Estimated by a model fitted to DFT

crystal & symmetry & case & theory & remark & result \\
\hline
CaF2 & Fm-3m & Na on Ca's site next to Nb on Ca's site & ML-predicted HSE06 hybrid DFT & shallow levels aren't counted & (+1/+2) thermodynamic transition level below the conduction band edge 5.87 eV \\
corundum (alumina) & - & Li-Ga pair (Li_Al–Ga_Al) & estimated HSE06 hybrid DFT & shallow levels aren't counted & (-2/-1) thermodynamic transition level below the conduction band edge 6.61 eV \\
ordered Hf0.5Zr0.5O2 & Pc & vacancy-Sc pair (V_Hf–Sc_Hf), ordered alloy structure & ML-predicted HSE06 hybrid DFT & shallow levels aren't counted & (-2/-1) thermodynamic transition level below the conduction band edge 3.75 eV \\
hafnium oxide & Pca2_1 & In-F pair (In_Hf–F_O) & estimated HSE06 hybrid DFT & shallow levels aren't counted & (-2/0) thermodynamic transition level below the conduction band edge 0.68 eV \\
low quartz (silica) & - & Be-vacancy pair (Be_i–V_Si) & surrogate HSE06 hybrid DFT & shallow levels aren't counted & (+1/+2) thermodynamic transition level below the conduction band edge 7.07 eV \\
beta-Ga2O3 & C2/m & vacancy of O next to interstitial Be & estimated HSE06 hybrid DFT & shallow levels aren't counted & (+2/+4) thermodynamic transition level below the conduction band edge 2.13 eV \\
2H-molybdenum disulfide & P6_3/mmc & Cr-Cl pair (Cr_i–Cl_i) & surrogate HSE06 hybrid DFT & shallow levels aren't counted & (0/+1) thermodynamic transition level below the conduction band edge 0.25 eV \\
4H-silicon carbide & - & Se-As pair (Se_C–As_Si) & surrogate HSE06 hybrid DFT & shallow levels aren't counted & (+1/+2) thermodynamic transition level below the conduction band edge 1.57 eV \\
magnesium oxide & Fm-3m & Zr-Te pair (Zr_Mg–Te_O) & surrogate HSE06 hybrid DFT & shallow levels aren't counted & (-1/0) thermodynamic transition level below the conduction band edge 0 eV \\
bixbyite indium oxide & - & S-Fe pair (S_O–Fe_In) & ML-predicted HSE06 hybrid DFT & shallow levels aren't counted & (-1/0) thermodynamic transition level below the conduction band edge 0.29 eV \\
monoclinic zirconia & P2_1/c & Fe-Ca pair (Fe_i–Ca_Zr) & ML-estimated HSE06 hybrid DFT & shallow levels aren't counted & (0/+1) thermodynamic transition level below the conduction band edge 3.04 eV \\
zinc-blende SiGe & F-43m & P on Si's site next to vanadium (V, which isn't a vacancy) on Si's site, an ordered alloy & ML-HSE06 hybrid DFT & shallow levels aren't counted & (0/+1) thermodynamic transition level below the conduction band edge 0.77 eV \\
cuprous oxide & Pn-3m & Ni-Mg pair (Ni_Cu–Mg_Cu) & ML-estimated HSE06 hybrid DFT & shallow levels aren't counted & (0/+1) thermodynamic transition level below the conduction band edge 0.91 eV \\
diamond-cubic germanium & - & Cl-vacancy pair (Cl_i–V_Ge) & surrogate HSE06 hybrid DFT & shallow levels aren't counted & (-1/0) thermodynamic transition level below the conduction band edge 0.55 eV \\
zinc-blende ZnS & F-43m & Na on Zn's site next to O on S's site & ML-estimated HSE06 hybrid DFT & shallow levels aren't counted & (-1/0) thermodynamic transition level below the conduction band edge 2.76 eV \\
zinc-blende gallium arsenide & F-43m & C-Ga pair (C_i–Ga_As) & ML-HSE06 hybrid DFT & shallow levels aren't counted & (0/+1) thermodynamic transition level below the conduction band edge 1.22 eV \\
wurtzite aluminum nitride & - & H-Cl pair (H_i–Cl_i) & surrogate HSE06 hybrid DFT & shallow levels aren't counted & (0/+2) thermodynamic transition level below the conduction band edge 3.28 eV \\
wurtzite gallium nitride & - & Ga-As pair (Ga_i–As_Ga) & ML-estimated HSE06 hybrid DFT & shallow levels aren't counted & (+3/+5) thermodynamic transition level below the conduction band edge 2.6 eV \\
boron nitride & F-43m & Mo-Be pair (Mo_B–Be_B) & ML-predicted HSE06 hybrid DFT & shallow levels aren't counted & (+1/+2) thermodynamic transition level below the conduction band edge 4.14 eV \\
rutile germanium dioxide & P4_2/mnm & Zn-Lu pair (Zn_Ge–Lu_Ge) & estimated HSE06 hybrid DFT & shallow levels aren't counted & (-1/0) thermodynamic transition level below the conduction band edge 2.84 eV \\